Approximate values from a learned model for possibly hypothetical materials:

SrSc2In6Sn6Sb (I4mm) by ML-DFT (r2SCAN) → interband ε2 (2 eV) 27.4
AgGaS₄Zn₂ (No. 121) by ML-r²SCAN+rVV10 → electron mass (along c) 0.201 m_e